Estimates, from a fitted model

For each compound: ML-estimated band-gap energy [eV]; ML-estimated bulk modulus [GPa]; ML-estimated formation enthalpy [eV/atom]; ML-estimated total thermal conductivity [W/(m K)]; ML-estimated Debye temperature [kelvins]
CuIn0.86Al0.14Se2 = 1.2 57 -0.56 2.97 227
Ca1 Mo6 P6 S26 Sb4 = 1.6 28.6 -0.62 2.06 250
Ag2 Se4 Si1 Zn1 = 2.4 55 -0.48 0.426 204
Sn3Bi2Te6 = 0.22 35.1 -0.30 0.62 160
Li4.37Ga0.89Sn0.24S0.7Se3.3 (P-3m1) = 2.8 34.8 -1.24 1.81 289
K2Mo3Se3O16 = 3.1 34.2 -1.62 1.62 287
H6PtC4O6 = 3.7 13.1 -0.70 2.07 246
Ag1 Co1 S3 Sb1 = 1.3 40.7 -0.35 0.52 214